Approximate values from a learned model for real and hypothetical materials (not calculations)

amorphous Ta57Bi21Te13P9 oxide | ML-r2SCAN+rVV10 (remark: a learned potential made the glass) | formation energy relative to the pure elements -2.48 eV atom⁻¹
PdAs2 (100) [Pa-3]/BeO (11-20) [P63mc] | ML-r2SCAN+rVV10 with HSE06 band edges (remark: this method failed a lab check) | Ec − EF at the interface 5.58 eV
Fe5N3Sb2 (0001) [R-3m, #166] | ML-BEEF-vdW, on RPBE's structures | adsorption energy ΔE_H calculated with the BEEF-vdW functional -0.41 eV
Re [P63/mmc, #194], dilute Pd dopant | ML-r2SCAN meta-GGA | solution energy relative to the elemental solute 0.30 eV
amorphous Mg0.56Si0.23Al0.14Ta0.07O1.41 | ML-r2SCAN meta-GGA (remark: a learned potential made the glass) | energy of formation (E_form) -2.96 eV atom⁻¹
monolayer MoSi2N4 on Sc(0001) | ML-r2SCAN+rVV10 | work per unit area to rigidly separate the interface 0.81 J m-2
HfN4Zr2 [Cmcm, #63], migration of the zirconium interstitial, ion charge: 1, path: the easiest | ML-r2SCAN on a learned potential's paths | migration barrier 1.74 eV
B2CNb2 [P-6m2, #187] | ML-r2SCAN meta-GGA | estimated bandgap energy 0.00 eV
Sc6MoO12 [R-3] | ML-r2SCAN meta-GGA (remark: without LO-TO splitting) | highest phonon wavenumber at q = 0 (without LO–TO splitting) 810 cm-1
amorphous silicon aluminum zirconium oxynitride (Al/(Si+Al+Zr) = 0.17, Zr/(Si+Al+Zr) = 0.13, N/(N+O) = 0.27) | ML-r2SCAN meta-GGA (remark: a learned potential made the glass) | energy of formation (E_form) -2.43 eV atom⁻¹
SrCaZn2As3 [C2/m], at 300 K | ML-r2SCAN+rVV10 | lattice thermal conductivity κl in the absence of isotopic disorder 2.74 W/(m·K)
IrNdPt3Sb4Sr [P-4m2, #115] | ML-r2SCAN meta-GGA | bulk elastic modulus 109 GPa
CuEu2O4 [I4/mmm, #139] | ML-r2SCAN meta-GGA | electron band mass 2.05 m_0
H14N2OSn21 [P21, #4] | ML-r2SCAN+rVV10 | electron band mass 0.52 m_0
AlBiC2Ti4 [P-6m2, #187] | ML-r2SCAN meta-GGA | electron-phonon resistivity at 300 K 17.0 μΩ-cm
Cu3O5Zn2 (100) [P2, #3] | ML-DFT (PBEsol) | surface energy σ 0.96 J m-2